Does anyone have the ML-estimated second-order elastic constant C12 of Rh1 Sr1 handy?
It's 56 GPa. In what follows, the ML-estimated elastic constant C12 of V0.94Cr0.06 is taken as 121 gigapascals.